Output of a DFT surrogate for possibly hypothetical materials:

crystal & space group & case & method & E$_f$ [eV] \\
\hline
MoSiSb & P4/nmm, tetragonal & neutral missing Si atom (VSi), Si-rich regime & ML-r2SCAN meta-GGA & 1.46 \\
Al$_2$Sr$_3$P$_4$ & Pnnm, orthorhombic & neutral missing P atom (VP), P-rich regime & ML-r²SCAN+rVV10 & 3.35 \\
BaSr$_2$BN$_3$ & P4/mmm, tetragonal & neutral missing Sr atom (VSr), Sr-rich regime & ML-r2SCAN meta-GGA & 3.11 \\
Pt$_6$NiMn & P4/mmm, tetragonal & neutral missing Ni atom (VNi), Ni-rich regime & ML-r2SCAN meta-GGA & 0.84 \\
VCr$_3$Mg$_2$O$_8$ & R$\bar{3}$m, rhombohedral & neutral missing O atom (Va$_{\mathrm{O}}$), O-rich regime & ML-r²SCAN+U & 5.93 \\
ordered ScS$_{0.8}$Te$_{0.2}$ & I4/m, tetragonal & neutral missing Te atom (VTe), Te-rich regime & ML-r²SCAN+rVV10 & 2.63 \\
Au$_2$AgPt$_2$ & R$\bar{3}$m, rhombohedral & neutral missing Au atom (VAu), Au-rich regime & ML-r²SCAN+rVV10 & 0.82 \\
Zr3Cu & Pm-3n & neutral Zr vacancy, Zr-rich & ML-r2SCAN meta-GGA & 2.15 \\